Machine-learning estimates, not calculations

Compound & Space group & Case & Functional & Remark & Result \\
\hline
monoclinic HfO2 & P21/c & Be on Hf's site next to C on O's site & ML-estimated HSE06 & shallow levels aren't counted & location of ε(+2/0) above the valence band edge 3.51 eV \\
3C-SiC & - & Be_Si-Mg_Si pair & ML-predicted HSE06 & shallow levels aren't counted & transition level above valence band (-1/-2) 1.08 eV \\